According to ML-r²SCAN, TaSc2Au (space group Cmmm, No. 65) has a shear elastic modulus of 43.1 GPa. At the ML-r²SCAN level, Pd2CuAu (space group R3m, No. 160) shows a ΔH_f of -0.07 eV/atom. According to ML-HSE, Sr7HgSe8 (space group F-43m) has a predicted band gap of 2.22 eV. According to ML-r²SCAN+U and HSE06, Fe2As2O5 (space group P-1, No. 2) has a static dielectric constant of 9.1. At the ML model of a dielectric-dependent hybrid + spin-orbit coupling level, SrSn0.25Ti0.75O3/KTaO3 on YScO3(001) (remark: this method failed a lab check) shows a conduction-band offset (KTaO3 minus SrSn0.25Ti0.75O3) of -0.14 eV. At the ML-r²SCAN level, Na2Pt(ClO3)6 (space group R-3, No. 148) shows a K_0 of 16.6 GPa. According to ML-r²SCAN, Y3P4H12N3Cl20 (space group I41/a) has an effective hole mass of 14.9 m0. At the ML-HSE level, interstitial hydrogen (H_i) in hafnium tungstate (HfW2O8) (space group P213, No. 198) (remark: further charges may be stable) shows a (+/0) donor level above the valence band of 4.03 eV. According to ML-HSE, amorphous As11Sb47S42 (remark: a learned potential made the glass) has a predicted E_gap (excl. tail states) of 1.72 eV. According to ML-r²SCAN, Ba2CuWO6 (space group I4/mmm, No. 139) has a direction-averaged coefficient of linear thermal expansion (CLTE) at 300 K of 11.5 10⁻⁶/K. According to ML-r²SCAN+rVV10, Ti8C3N4 (space group R-3m, No. 166) has a K_0 of 255 GPa. At the ML-r²SCAN level, RbTaV2O8 (space group Pnma) shows a predicted band gap of 3.20 eV. At the ML-r²SCAN level, a (001) slab of BaCaPb (space group Pnma, No. 62) shows a surface formation energy of 0.58 J/m2. At the ML-r²SCAN level, Hf2In2Sb (space group P2/c, No. 13) shows a predicted band gap of 0.00 eV. According to ML-r²SCAN+rVV10, Cs2DyCl5 (space group Pnma, No. 62) has a K_0 of 20.6 GPa. At the ML-r²SCAN level, a (211) slab of dinickel germanide (Ni2Ge) (space group I4/mcm, No. 140) shows a r2SCAN-calculated adsorption energy E_ads for NH3 of -0.91 eV.